Estimates, from a fitted model

For each compound: ML-estimated high-frequency relative permittivity; ML-estimated band gap [eV]
AlTe (aluminum telluride), 7.8, 2.08
Sr2B6H4O13, 2.67, 6.71
CaCu3Ti3.94Zr0.06O12, 6.5, 1.63
LaNaP4O12, 2.61, 7.76
As0.1P0.9, 10.5, 0.39
AsSbSe2Te, 31.7, 0.60
Lu3Tl4SbS8, 7.6, 1.76
Ta2Co0.2Cu0.8Se5, 15.9, 0.52
Zn5CdBi4Se12, 10.2, 1.20
LiNbSiO5, 3.68, 4.42
Gd2CoO4, 4.59, 3.20
V4SiBi3P3S20, 7.7, 1.22
PrZrO3 (praseodymium zirconium oxide), 4.93, 1.94
BaLa2CoO5 (barium lanthanum cobalt oxide), 4.40, 2.17
In2PtSe4 (indium platinum selenide) (Fd-3m, No. 227), 9.1, 1.16
Na3Co2F7, 1.94, 4.66
Sr0.75Ba0.25LaGaO4, 4.09, 4.85
Cs2SrGdCdSb3, 8.3, 0.86
Tb2CuO4 (terbium copper oxide), 5.9, 1.52
Cs3GdBr6 (cesium gadolinium bromide), 2.82, 4.76
Ag0.95Cu0.05F (silver copper fluoride), 3.17, 2.74
Ca3In4As6, 11.6, 0.72
Pb0.17Sn0.83Si (lead tin silicide), 16.8, 0.46
Ga0.77In0.23N (gallium indium nitride), 5.3, 2.52
KNbSiO5, 3.50, 3.92
Hg5F2O4, 4.85, 2.27
AgIO7H6, 2.93, 3.02
La0.92Y0.08N (lanthanum yttrium nitride), 9.6, 1.48
Cs2ZrI6 (cesium zirconium iodide), 4.06, 2.30
SrS0.03Te0.97, 5.4, 3.58
Pd0.54Cu0.46Bi2S4 (palladium copper bismuth sulfide), 12.9, 0.56
As0.7Cd0.3, 11.8, 1.01